Formula	Functional	Remark	Result
GeAsSe (001)/InGaO$_3$ (11-20)	ML-r2SCAN+rVV10 with HSE06 band edges	-	VBO (GeAsSe relative to InGaO$_3$) 0.6 eV
TiS$_3$ (001)/Y$_2$O$_3$ (110)	ML-r2SCAN+rVV10 with HSE06 band edges	-	VBO (TiS$_3$ relative to Y$_2$O$_3$) 0.4 eV
InGaSb$_2$ (001) [zincblende (100)]/P$_2$O$_5$ (100)	ML-r2SCAN+rVV10 with HSE06 band edges	-	VBO (InGaSb$_2$ relative to P$_2$O$_5$) 6.7 eV
Sr$_3$Sn$_2$O$_7$ (100)/BaO (100)	ML-r2SCAN+rVV10 with HSE06 band edges	-	VBO (Sr$_3$Sn$_2$O$_7$ relative to BaO) -0.9 eV
hexagonal BN (0001)/TlCl (110)	ML-r2SCAN+rVV10 with HSE06 band edges	-	VBO (BN relative to TlCl) -0.8 eV
Ba$_2$SnO$_4$ (001)/Rb$_2$PbCl$_6$ (100)	ML-r2SCAN+rVV10 with HSE06 band edges	-	VBO (Ba$_2$SnO$_4$ relative to Rb$_2$PbCl$_6$) 1.2 eV
TlSbTe$_2$ (10-14)/Sr$_2$NI (0001)	ML-r2SCAN+rVV10 with HSE06 band edges	-	VBO (TlSbTe$_2$ relative to Sr$_2$NI) 1.6 eV
NaInSe$_2$ (10-11)/TiO$_2$ (101) [I4$_1$/amd]	ML-r2SCAN+rVV10 with HSE06 band edges	-	VBO (NaInSe$_2$ relative to TiO$_2$) 2.4 eV
R-3m Al4C3(0001) on F-43m BN(110)	ML-r2SCAN+rVV10 with HSE06 band edges	-	VBO (Al$_4$C$_3$ relative to BN) 2.7 eV
CaS (100)/NaLuS$_2$ (10-14)	ML-r2SCAN+rVV10 with HSE06 band edges	-	VBO (CaS relative to NaLuS$_2$) -0.1 eV
KMnF$_3$ (110)/InP (111)B, fit 2	ML-r2SCAN+rVV10 with HSE06 band edges	-	VBO (KMnF$_3$ relative to InP) -1.7 eV
P-4m2 InGaP2(100) [zincblende (110)] on P63mc CdSe(10-10)	ML-r2SCAN+rVV10 with HSE06 band edges	-	VBO (InGaP$_2$ relative to CdSe) 0.5 eV
YBO$_3$ (100)/Si (110), fit 3	ML-r2SCAN+rVV10 with HSE06 band edges	-	VBO (YBO$_3$ relative to Si) -4.1 eV
Si (100)/SrSe (100)	ML-r2SCAN+rVV10 with HSE06 band edges	-	VBO (Si relative to SrSe) 1.6 eV
CuGaSe$_2$ (110)/Sr$_3$Sn$_2$O$_7$ (100)	ML-r2SCAN+rVV10 with HSE06 band edges	-	VBO (CuGaSe$_2$ relative to Sr$_3$Sn$_2$O$_7$) 2.3 eV
Lu$_2$Ti$_2$O$_7$ (110)/NaCl (100)	ML-r2SCAN+rVV10 with HSE06 band edges	-	VBO (Lu$_2$Ti$_2$O$_7$ relative to NaCl) 0.5 eV
Fm-3m NaF(100) on R-3m KYSe2(0001), fit 2	ML-r2SCAN+rVV10 with HSE06 band edges	-	VBO (NaF relative to KYSe$_2$) -5.5 eV
P21/m TiS3(001) on Amm2 BaTiO3(100)	ML-r2SCAN+rVV10 with HSE06 band edges	-	VBO (TiS$_3$ relative to BaTiO$_3$) 0.8 eV
GdTaO$_4$ (001)/AlGaN$_2$ (010) [wurtzite (10-10)]	ML-r2SCAN+rVV10 with HSE06 band edges	4f levels left out	VBO (GdTaO$_4$ relative to AlGaN$_2$) -1.4 eV
GaSb (110)/NiCl$_2$ (0001)	ML-r2SCAN+rVV10 with HSE06 band edges	-	VBO (GaSb relative to NiCl$_2$) 3.1 eV
Zr$_3$GeO$_8$ (101)/YCrO$_3$ (110)	ML-r2SCAN+rVV10 with HSE06 band edges	-	VBO (Zr$_3$GeO$_8$ relative to YCrO$_3$) -1.0 eV
AgScO$_2$ (01-12)/PbTe (100)	ML-r2SCAN+rVV10 with HSE06 band edges	-	VBO (AgScO$_2$ relative to PbTe) -1.6 eV
BaI$_2$ (100)/ZnSe (110)	ML-r2SCAN+rVV10 with HSE06 band edges	-	VBO (BaI$_2$ relative to ZnSe) -0.8 eV
AlGa$_3$N$_4$ (010) [wurtzite (11-20)]/SiO$_2$ (110) [I-42d]	ML-r2SCAN+rVV10 with HSE06 band edges	-	VBO (AlGa$_3$N$_4$ relative to SiO$_2$) 2.4 eV